Estimates only: a machine-learned model predicted what each named method would give, and no value below is a calculation or measurement. Some random noise has been added.

For a cluster of one Se and two N substituted next to a vacancy in diamond cubic elemental silicon (Fd-3m, No. 227), we find the ML-hybrid DFT (HSE06) vacancy-dopant cluster binding energy (amount by which the neutral cluster lies below all its isolated neutral parts) to be about 7.6 eV.
System: a gold–sulfur defect pair (Au_{Ge}–S_{Si}) in zinc-blende SiGe (ordered alloy structure); functional: ML-hybrid DFT (HSE06); binding energy (positive if they attract) (between neutral defects): 1.7 eV.
The value we adopt for the ML-hybrid DFT (HSE06) neutral-interstitial binding energy of a dopant-vacancy complex of composition S2V in diamond cubic Si (Fd-3m) with interstitial carbon attached is 2.2 eV.
In ML-hybrid DFT (HSE06), the interstitial binding energy (relative to the existing neutral cluster and a distant neutral interstitial, positive if bound) associated with the defect in diamond cubic elemental silicon (Fd3̄m) made by adding an extra copper atom between lattice sites to the vacancy-dopant cluster Sb2V is 3.3 eV.
For the interstitial-to-cluster binding energy of a dopant-vacancy complex of composition As3V in diamond-cubic Ge (Fd-3m) with interstitial carbon attached (remark: all defects neutral), ML-hybrid DFT (HSE06) yields 1.3 eV.
Q: What is the ML-hybrid DFT (HSE06) pairing energy (energy cost of separating the pair) for neutral pair from neutral constituents for an indium–lithium defect pair (In_Si–Li_Si) in zinc-blende SiGe (F4̄3m, atomically ordered alloy)? A: 0.76 eV.
The ML-hybrid DFT (HSE06) value of the pairing energy (neutral pair from neutral constituents, positive means attraction) for a defect pair of a silver dopant on a germanium site and a tantalum dopant on a germanium site (Ag_Ge–Ta_Ge) in zinc-blende SiGe (ordered alloy phase) is 1.5 eV.
This section concerns the vacancy-centred Ga3MgV cluster in diamond cubic Si (Fd-3m), whose total complex binding energy (summed formation energies of the neutral constituents minus that of the neutral cluster) in ML-hybrid DFT (HSE06) is 6.0 eV.
Method: ML-hybrid DFT (HSE06); property: capture energy (drop in energy on adding one neutral interstitial to the neutral cluster); structure: a dopant-vacancy complex of composition Se2V in Si-I after capturing interstitial hafnium; value: 2.3 eV.
The ML-hybrid DFT (HSE06) data give the stepwise interstitial binding energy for one sodium atom in an interstitial position attached to a vacancy with three P on neighbouring lattice sites in Si (remark: all defects neutral) as about 3.25 eV.
The ML-hybrid DFT (HSE06) functional places the binding energy of the added interstitial for an extra silver atom between lattice sites added to a dopant-vacancy complex of composition BeV in Si-I (remark: all defects neutral) at 4.4 eV.
For reference, the ML-hybrid DFT (HSE06) pair binding energy (energy released on pairing) for neutral defects for a defect pair of a vanadium interstitial and a Mn interstitial in germanium (Ge) is 2.8 eV.
This section concerns the Ni–S complex (Niᵢ–Sᵢ) in diamond-cubic Ge, whose pair binding energy for neutral pair from neutral constituents (positive means attraction) in ML-hybrid DFT (HSE06) is 1.44 eV.
Result for a substitutional P dopant paired with a substitutional Na dopant in diamond-cubic germanium, ML-hybrid DFT (HSE06) level, association energy (positive means attraction) for neutral defects: 1.8 eV.
Next is the Li_i defect added to a vacant site bordered by four Al in substitutional positions in α-Ge (remark: all defects neutral), where ML-hybrid DFT (HSE06) puts the interstitial-to-cluster binding energy at 1.60 eV.
For reference, the ML-hybrid DFT (HSE06) binding energy (positive if they attract) (between neutral defects) for Br on Ge's site next to interstitial O in zinc-blende SiGe (F-43m, an ordered alloy) is 2.2 eV.
The ML-hybrid DFT (HSE06) trap binding energy (last interstitial only, all species neutral, positive if trapped) for one iron atom in an interstitial position trapped by the vacancy-dopant cluster ZnV in diamond-cubic Ge (Fd-3m) is 3.4 eV.
In the case of the hafnium interstitial neighboring a hydrogen atom occupying a silicon lattice site in zinc-blende SiGe (ordered mixed crystal), the binding energy of the complex (energy cost of separating the pair) for neutral defects from ML-hybrid DFT (HSE06) is 2.43 eV.
